Rough figures, taken from calculations and perturbed at random

| Crystal | Space group | Case | Method | Remark | Result |
|---|---|---|---|---|---|
| wurtzite AlN | - | 1NN complex of an empty N lattice site with Zn substituting for Al | approximate HSE06 | - | E(0/-1) − E_VBM 4.8 eV |
| α-Al2O3 | - | C occupying one O site immediately neighbouring the Si-on-Al substitution | approximate HSE06 | - | transition level for +1/0 relative to the VBM 3.18 eV |
| 4H-SiC | - | F_C-Ge_Si pair | approximate HSE06 | - | +1/0 charge-state transition energy above the VBM 3.52 eV |
| bulk hexagonal BN | - | single Al atom replacing B directly beside C occupying one B site | approximate HSE06 | - | E(+1/0) − E_VBM 3.65 eV |
| β-Ga2O3 | - | nearest-neighbor pair of a titanium atom occupying a gallium site and a Li_Ga substitution | approximate HSE06 | - | transition level above valence band (+1/0) 0.36 eV |
| Hf0.5Zr0.5O2 in hafnia's polar orthorhombic form, with Hf and Zr in alternate (001) planes | - | Sr on Hf's site next to Y on Zr's site | approximate HSE06 | - | ε(-1/-3) above the valence band maximum 0.97 eV |
| monoclinic HfO2 | - | Si occupying one Hf site and a single O vacancy side by side | approximate HSE06 | - | ε(-1/-2) − E_V 5.4 eV |
| monoclinic ZrO2 | P21/c | complex of N in place of one O atom and Si at a Zr site | approximate HSE06 | N_O–Si_Zr(+4) has rearranged away from the named sites | energy of the +4/+3 transition above the valence band top 1.11 eV |
| InGaZnO4 | P2/m | vacancy left by a missing Ga atom and Mg at a site normally held by Zn side by side, an ordered alloy | approximate HSE06 | the host may rearrange around Mg_Zn–v_Ga(0) | transition level above valence band (0/-3) 1.53 eV |